Approximate values from a learned model for possibly hypothetical materials

Calculations on O vacancy in Bi4O3S3 (P21/m) (in the growth that favours it most) with ML-r2SCAN+rVV10 with HSE06 band edges (remark: further charges may be stable) yield a defect formation energy at mid-gap of 0.25 eV.
Calculations on a F_O center in TiW2O8 (P213) with ML-r2SCAN with HSE06 band edges (remark: further charges may be stable) yield a (+/0) defect level above the top of the valence band of 3.61 eV.
Calculations on MgCa3Al4Sb4Te4 (P212121) with ML-DFT-HSE06 yield a predicted bandgap energy of 1.77 eV.
With ML-r2SCAN+D4, we obtain for the LaCl2(0001) surface (P-3m1) a WF of 3.69 eV.